Machine-learning estimates, not calculations

4H-SiC (P63mc), Ti on Si's site next to interstitial Fe; ML-HSE06; E_bind for (Ti_Si-Fe_i)′ formed from Ti_Si′ + Fe_i^{×} (isolated defects minus complex): 0.79 eV
wurtzite beryllium oxide, silicon–zirconium complex (Si_Be–Zr_Be); ML-predicted HSE06; E_bind for (Si_Be-Zr_Be)^{••••} formed from Si_Be^{••} + Zr_Be^{••} (isolated defects minus complex): -2.51 eV